Estimates, from a fitted model

# ML-estimated volume per atom [Å³ per atom]; ML-estimated point of fusion [kelvins]; ML-estimated Young's modulus [GPa]; ML-estimated enthalpy of formation ΔH_f [eV/atom]
GdMnBi | 24.8, 1457, 78, -0.60
FeTeBr5 (space group C2/c) | 31.7, 559, 18.0, -0.54
Cu0.9Na0.1CrP2S6 | 20.1, 1049, 41.8, -0.52
Rb3Fe2O4 | 18.83, 1242, 47.8, -1.69
Zn0.9Ni0.1Se | 22.3, 1461, 68, -0.78
K3Sn2TbS7 | 27.5, 1144, 35.9, -1.30
AgScPO4F | 12.21, 1279, 90, -2.73
EuB | 21.1, 1629, 75, -0.40
Si2Cu2As2S11 | 21.7, 801, 44.4, -0.36
AsH18C6SBr2N3 | 10.90, 407, 18.1, -0.15
Ba2FeCu2F12 | 13.41, 975, 61, -2.87
NaCdPtSn | 19.00, 1134, 75, -0.45
Sr3In4Co4 | 23.3, 1076, 71, -0.19
LuIrGe2 | 18.01, 1799, 139, -0.79
Cs2LiVF6 | 16.44, 1048, 45.3, -3.22
CaCdBi2 | 28.9, 900, 47.5, -0.51